# Machine-learning estimates for real and hypothetical materials (not first-principles results)

With an ML model of the study of adsorption in HSE06 (starting from r2SCAN's structures), we obtain for a (001)-oriented Sr3Ti2O7 surface in I4/mmm, No. 139 a ΔE_F* (HSE06) of 1.06 eV.
With an ML model of the study of adsorption in HSE06 (starting from r2SCAN's structures), we obtain for a (10-14)-oriented Sr3Ti3Ge7Pt4 surface in R3m, No. 160 a ΔE_ads(HCOO) at the HSE06 level of -2.96 eV.
Calculations on a (11-20)-oriented LaZr3NbN4 surface in R3m, No. 160 with ML-r²SCAN yield an E_ads(O) from r2SCAN of -3.12 eV.
Calculations on a (0001)-oriented EuZn2Sb2 surface in P-3m1, No. 164 with ML-RPBE yield a RPBE adsorption energy of OH of -0.01 eV.
Calculations on a (10-10)-oriented Mn3Si2S6 surface in P-31c, No. 163 with ML-r²SCAN yield an OH adsorption energy (r2SCAN) of -0.46 eV.
Calculations on a (01-12)-oriented Tb2HfCo3 surface in R-3m, No. 166 with an ML model of the study of adsorption in HSE06 (starting from r2SCAN's structures) yield a ΔE_S* (HSE06) of -3.52 eV.
Calculations on a (10-14)-oriented Ti2Au2C surface in R-3m, No. 166 with an ML model of the study of adsorption in HSE06+D4 (starting from r2SCAN's structures) yield an E_ads(H) from HSE06+D4 of -0.72 eV.
With ML-RPBE, we obtain for a (001)-oriented CoC3O3S surface in P-1, No. 2 an E_ad of H using RPBE of 0.55 eV.
Calculations on the (203) surface of Y3Ru2Hg in P4/mmm with ML-RPBE yield an E_ad of H using RPBE of -0.93 eV.
Calculations on a (110)-oriented CaLa2SbN surface in P4/mmm, No. 123 with ML-r²SCAN yield an OH adsorption energy (r2SCAN) of -2.57 eV.
Calculations on a (010)-oriented Cu2Pt3Sn5 surface in Ibam, No. 72 with ML-RPBE yield a RPBE adsorption energy of OH of 0.17 eV.
Calculations on a (11-1)-oriented MgRhAuCdSb2 surface in Cc, No. 9 with ML-RPBE yield an E_ad of H using RPBE of -0.13 eV.